Estimates for ideal, clean interfaces

{"formula": "δ-Ni2Si(100)/antifluorite dirhodium phosphide (100) interface", "xc": "ML-predicted r²SCAN+rVV10", "work of separation [J/m²]": 4.69}
{"formula": "cubic Laves phase ZrW2(110)/monoclinic tantalum pentoxide (100) interface", "xc": "ML-predicted r²SCAN+rVV10", "remark": "this method failed a lab check: work of separation", "work of separation [J/m²]": 2.65}
{"formula": "cubic nickel monoaluminide (110)/cubic FeNi3(100) interface", "xc": "ML-predicted r²SCAN+rVV10", "work of separation [J/m²]": 3.98}
{"formula": "cubic BaMoO3(100)/cubic germanium(111) interface", "xc": "ML-predicted r²SCAN+rVV10", "remark": "this method failed a lab check: work of separation", "work of separation [J/m²]": 1.52}
{"formula": "bismuth(0001)/indium oxide (01−12) (corundum structure)", "xc": "ML-predicted r²SCAN+rVV10", "remark": "this method failed a lab check: a work of adhesion's change between two substrates", "work of separation [J/m²]": 0.59}
{"formula": "yttrium(0001)/tungsten disilicide (110) (molybdenum disilicide structure)", "xc": "ML-predicted r²SCAN+rVV10", "remark": "this method has passed no lab check, and failed one on pairs that react", "work of separation [J/m²]": 3.27}
{"formula": "Cmcm ZrSi(010) on Pm-3m ScRh3(110)", "xc": "ML-predicted r²SCAN+rVV10", "work of separation [J/m²]": 4.31}
{"formula": "rhombohedral nickel subsulfide (10-11)/orthorhombic FeAl3Si2(001) interface", "xc": "ML-predicted r²SCAN+rVV10", "work of separation [J/m²]": 2.12}
{"formula": "cerium(111)/dimolybdenum carbide (110) (ζ-Fe2N structure)", "xc": "ML-predicted r²SCAN+rVV10", "remark": "this method has passed no lab check, and failed one on pairs that react", "work of separation [J/m²]": 3.99}
{"formula": "orthorhombic titanium monosilicide (110)/post-perovskite CaPtO3(110) interface", "xc": "ML-predicted r²SCAN+rVV10", "remark": "this method failed a lab check: work of separation", "work of separation [J/m²]": 4.58}
{"formula": "tetragonal iron platinum (001)/orthorhombic SrNbO3(101) interface", "xc": "ML-predicted r²SCAN+rVV10", "work of separation [J/m²]": 2.99}
{"formula": "orthorhombic chrome carbide (001)/rhombohedral LiPb(11-20) interface", "xc": "ML-predicted r²SCAN+rVV10", "work of separation [J/m²]": 2.15}
{"formula": "P63/mmc ZrNi3(10-10) on Pnnm PtO2(110)", "xc": "ML-predicted r²SCAN+rVV10", "remark": "this method failed a lab check: work of separation", "work of separation [J/m²]": 4.02}
{"formula": "cubic HfRu(110)/β-Mo2N(101) interface", "xc": "ML-predicted r²SCAN+rVV10", "work of separation [J/m²]": 4.75}
{"formula": "α-Pt2Si(112)/fcc platinum(110) interface", "xc": "ML-predicted r²SCAN+rVV10", "work of separation [J/m²]": 4.25}
{"formula": "aluminum(001)/yttrium orthovanadate (110) (zircon structure)", "xc": "ML-predicted r²SCAN+rVV10", "remark": "this method failed a lab check: a work of adhesion's change between two substrates", "work of separation [J/m²]": 0.91}
{"formula": "perovskite Ti3AlN(100)/orthorhombic strontium zirconate (010) interface", "xc": "ML-predicted r²SCAN+rVV10", "remark": "this method failed a lab check: work of separation", "work of separation [J/m²]": 2.86}
{"formula": "orthorhombic hafnium disilicide (001)/trigonal silica(10-10) interface", "xc": "ML-predicted r²SCAN+rVV10", "remark": "this method failed a lab check: work of separation", "work of separation [J/m²]": 2.43}
{"formula": "orthorhombic ditungsten carbide (010)/tetragonal copper gallium diselenide (101) interface", "xc": "ML-predicted r²SCAN+rVV10", "remark": "this method failed a lab check: work of separation", "work of separation [J/m²]": 2.41}
{"formula": "tetragonal CoPt(101)/NaCl-type erbium arsenide (100) interface", "xc": "ML-predicted r²SCAN+rVV10", "work of separation [J/m²]": 2.39}
{"formula": "palmierite-type Ba3P2O8(0001)/wurtzite-derived Mg2PN3(100) interface", "xc": "ML-predicted r²SCAN+rVV10", "work of separation [J/m²]": 0.77}
{"formula": "hexagonal lanthanum(0001)/cubic aluminum phosphide (111)B interface", "xc": "ML-predicted r²SCAN+rVV10", "remark": "this method failed a lab check: work of separation", "work of separation [J/m²]": 2.41}
{"formula": "cubic lithium iodide (110)/monoclinic hafnium triselenide (10-1) interface", "xc": "ML-predicted r²SCAN+rVV10", "work of separation [J/m²]": 0.29}
{"formula": "platinum(111)/Al-terminated titanium aluminum carbide 312 (0001) (312 MAX structure)", "xc": "ML-predicted r²SCAN+rVV10", "remark": "this method has passed no lab check, and failed one on pairs that react", "work of separation [J/m²]": 4.86}
{"formula": "cubic germanium telluride (110)/tetragonal magnesium silicon arsenide (101) interface", "xc": "ML-predicted r²SCAN+rVV10", "work of separation [J/m²]": 0.6}
{"formula": "Cmcm FeAl6(100) on F-43m BP(110)", "xc": "ML-predicted r²SCAN+rVV10", "remark": "this method failed a lab check: work of separation", "work of separation [J/m²]": 1.87}
{"formula": "cubic LaMg(111)/hexagonal BaAg5(0001) interface", "xc": "ML-predicted r²SCAN+rVV10", "work of separation [J/m²]": 2.27}
{"formula": "L12 VIr3(100)/trigonal titanium ditelluride (0001) interface", "xc": "ML-predicted r²SCAN+rVV10", "work of separation [J/m²]": 2.1}
{"formula": "tetragonal zirconium monosulfide (001)/cubic TbNiSb(110) interface", "xc": "ML-predicted r²SCAN+rVV10", "remark": "this method failed a lab check: work of separation", "work of separation [J/m²]": 1.09}
{"formula": "monoclinic Nb6C5(021)/L12 HfIr3(100) interface", "xc": "ML-predicted r²SCAN+rVV10", "work of separation [J/m²]": 4.39}
{"formula": "P-6m2 WC(10-11) on R-3m Th3N4(01-15)", "xc": "ML-predicted r²SCAN+rVV10", "remark": "this method failed a lab check: work of separation", "work of separation [J/m²]": 2.67}
{"formula": "hexagonal beryllium(0001)/cubic AuZn(110) interface", "xc": "ML-predicted r²SCAN+rVV10", "work of separation [J/m²]": 2.3}